Learned estimates of DFT results (not first-principles results)

Within ML-r2SCAN, the (110) face of Bi$_{2}$SrSe$_{4}$ (Imma) is found to have an ionisation energy of 5.2 eV.
Mo$_{8}$WTa$_{2}$ (C2/m) was studied in ML-r2SCAN, where its plasma frequency equals 6.6 eV.
AuCs$_{2}$F$_{6}$ (C2/m) was studied in ML-r2SCAN, where its hole effective mass equals 22 mₑ.
Within ML-r2SCAN+rVV10, a film of tetragonal TaO$_{2}$(100) on hexagonal V$_{2}$GaC(0001) (remark: this method failed a lab check) is found to have a work of separation W$_{sep}$ of 3.2 J m-2.
Ta$_{3}$FeS$_{8}$ (P6$_{3}$mc) was studied in ML-HSE06, where its predicted VBM–CBM gap equals 0.0 eV.
Hg0.5Zn0.3125Mg0.1875Se/Al0.5Ga0.5As on MgS0.75Te0.25(001) was studied in ML-HSE06 with spin–orbit coupling (remark: this method failed a lab check), where its barrier height for electrons going from Hg$_{0.5}$Zn$_{0.3125}$Mg$_{0.1875}$Se to Al$_{0.5}$Ga$_{0.5}$As equals 1.1 eV.
Within ML-HSE06, SnBiLaS$_{5}$ (Pmc2$_{1}$) is found to have a predicted VBM–CBM gap of 1.0 eV.
Si$_{2}$O$_{3}$ (P2$_{1}$/m) was studied in ML-r2SCAN, where its shear modulus G equals 38 GPa.
RhHgO$_{3}$ (I4/mcm) was studied in ML-HSE06, where its predicted VBM–CBM gap equals 0.0 eV.
InNa$_{3}$S$_{3}$ (P2$_{1}$/c) was studied in ML-HSE06, where its ε$_{∞}$ equals 3.7.
the In$_{0.25}$Al$_{0.75}$P$_{0.875}$Sb$_{0.125}$/GaAs heterojunction on GaAs$_{0.75}$Sb$_{0.25}$(001) was studied in ML-HSE06 with spin–orbit coupling (remark: this method failed a lab check), where its barrier height for electrons going from In$_{0.25}$Al$_{0.75}$P$_{0.875}$Sb$_{0.125}$ to GaAs equals -0.1 eV.
Within ML-r2SCAN+rVV10, P-6m2 WC(10-10) on Pnnm FeAs2(101) (remark: this method failed a lab check) is found to have a work of separation W$_{sep}$ of 3.2 J m-2.
Within ML-r2SCAN+rVV10, amorphous In55Si26As19 oxide (remark: a learned potential made the glass) is found to have a ΔE$_{form}$ of -2.1 eV per atom.
Within ML-r2SCAN, paired Se-on-Sr and Sr-on-Se antisites in Fe$_{3}$Sr$_{2}$O$_{3}$Se$_{2}$ (Pbam) (charge: 0) is found to have a total energy change on exchanging the positions of two nearby atoms of 5.3 eV.
Au$_{9}$AgGaAl (P31m) was studied in ML-r2SCAN, where its ΔE$_{f}$ equals -0.1 eV per atom.
The (001) face of Ni$_{14}$Fe$_{2}$Pa$_{3}$Ge$_{7}$ (P4/nbm) was studied in ML-r2SCAN, where its surface formation energy equals 1.8 J m-2.
Within an ML model of a dielectric-dependent hybrid with spin–orbit coupling, the K$_{x}$Ag$_{1-x}$NbO$_{3}$ (x = 0.5)/KTaO$_{3}$ heterojunction on PrScO$_{3}$(001) (remark: this method failed a lab check) is found to have a barrier height for holes going from K$_{0.5}$Ag$_{0.5}$NbO$_{3}$ to KTaO$_{3}$ of 0.4 eV.
The (001) face of La$_{3}$RbSbTeSe$_{7}$ (P2$_{1}$2$_{1}$2) was studied in ML-r2SCAN+rVV10, where its surface formation energy equals 0.4 J m-2.
V4Zn3Co4As2Au3 (P4/mmm) was studied in ML-r2SCAN, where its shear modulus G equals 44 GPa.
TaNi$_{2}$Si (Cmcm) was studied in ML-r2SCAN, where its predicted VBM–CBM gap equals 0.0 eV.
Zr$_{8}$YSrC$_{3}$N$_{7}$ (Pm) was studied in ML-r2SCAN, where its ΔE$_{f}$ equals -1.6 eV per atom.
The (011) face of TaAlO$_{4}$ (P2/c) (from the bulk band edges) was studied in ML-HSE06, where its ionisation energy equals 7.7 eV.
Within ML-r2SCAN, Sn$_{4}$Ir$_{7}$B$_{3}$ (P6$_{3}$/m) is found to have a ΔE$_{f}$ of -0.2 eV per atom.
amorphous LaInO3 on GaN was studied in ML-r2SCAN with hybrid band edges (remark: a learned potential made the glass; this method failed a lab check), where its conduction band offset (LaInO$_{3}$ relative to GaN) equals -0.2 eV.